Surrogate-model predictions

[ML-predicted r2SCAN+rVV10] PtSi(101) (Pnma)/Fe3Al(111) (Fm-3m) interface: work of separation = 3.76 J/m²
[ML-predicted r2SCAN+rVV10] I4/mcm Mo5Si3(110) on P42/mnm MoO2(100): work of separation = 2.6 J/m²
[ML-predicted r2SCAN+rVV10] P4/nmm TaMoN(001) on Pmn21 Cu2MgSiS4(010) (remark: this method failed a lab check: work of separation): work of separation = 0.91 J/m²
[ML-predicted r2SCAN+rVV10] SnF3(100) (Fm-3m)/RbO(001) (Immm) interface: work of separation = 0.27 J/m²
[ML-predicted r2SCAN+rVV10] Cr3C2(101) (Pnma)/NbAu2(10-11) (P6/mmm) interface: work of separation = 3.91 J/m²
[ML-predicted r2SCAN+rVV10] Ti3O(0001) (P-31c)/Sm2O2S(0001) (P-3m1) interface (remark: this method failed a lab check: work of separation): work of separation = 2.9 J/m²
[ML-predicted r2SCAN+rVV10] ZrO2(111) (Fm-3m)/Na3OCl(100) (Pm-3m) interface: work of separation = 1.55 J/m²
[ML-predicted r2SCAN+rVV10] HfRu(110) (Pm-3m)/Rb2CaH4(001) (I4/mmm) interface (remark: this method failed a lab check: work of separation): work of separation = 0.82 J/m²
[ML-predicted r2SCAN+rVV10] MgB2(10-10) (P6/mmm)/BN(100) (F-43m) interface (remark: this method failed a lab check: work of separation): work of separation = 4.17 J/m²
[ML-predicted r2SCAN+rVV10] Nb4N5(100) (I4/m)/Mo2GaC(0001) (P6_3/mmc) interface: work of separation = 3.62 J/m²
[ML-predicted r2SCAN+rVV10] TmIn3(110) (Pm-3m)/TlCl(110) (Pm-3m) interface (remark: this method failed a lab check: work of separation): work of separation = 0.95 J/m²
[ML-predicted r2SCAN+rVV10] Pm-3m NiAl(110) on Pm-3m BaMoO3(100): work of separation = 1.98 J/m²
[ML-predicted r2SCAN+rVV10] Fm-3m ThSe(100) on Cmcm Sr2Ta2O7(010) (remark: this method failed a lab check: work of separation): work of separation = 0.94 J/m²
[ML-predicted r2SCAN+rVV10] PaAs2(001) (P4/nmm)/ZrRh3(110) (Pm-3m) interface: work of separation = 3.77 J/m²
[ML-predicted r2SCAN+rVV10] Pnma Ni2Si(101) on R-3m Bi2Te3(0001) (remark: this method failed a lab check: work of separation): work of separation = 1.22 J/m²
[ML-predicted r2SCAN+rVV10] Pnnm CaBr2(110) on I-42m Cu2HgGeS4(110): work of separation = 0.36 J/m²